Estimated by a model fitted to DFT

| Compound | Functional | Work of separation [J/m²] |
|---|---|---|
| film of Cs(100) on YAg(111) | ML-estimated r2SCAN+rVV10 | 0.82 |
| Pm-3m TmAu(110) on Pm-3n V3Sn(110) | ML-estimated r2SCAN+rVV10 | 3.33 |